LuPtP [P-6m2], (20-21) facet by ML-DFT-r2SCAN -> work function 3.97 eV
Na3TmSb2 [P-3m1], Sb self-interstitial by ML-DFT-HSE06 (remark: further charges may be stable; 4f levels left out) -> transition level above valence band (0/-1) 0.17 eV
non-crystalline Zr0.48La0.31Y0.21O1.74 by ML-r2SCAN with HSE06's shift (remark: a learned potential made the glass; this method failed a lab check) -> predicted Tauc gap 5.23 eV
Y4AgAu2 [R-3m], (10-11) facet by ML-RPBE -> adsorption energy of H by RPBE -0.69 eV
3C-SiC channel with an a-Mg0.7La0.3O1.15 dielectric by ML-r2SCAN with hybrid band edges (remark: a learned potential made the glass; this method failed a lab check) -> electron barrier 2.82 eV
amorphous Si61K23P16 oxide by ML-DFT-r2SCAN (remark: a learned potential made the glass) -> static dielectric constant 5.07
Pd, silicon dissolved at low concentration by ML-DFT-r2SCAN -> heat of solution from its element -1.83 eV
non-crystalline La0.5Al0.3Si0.15Y0.05O1.575 by an ML model of a learned potential -> density 4.85 g/cm³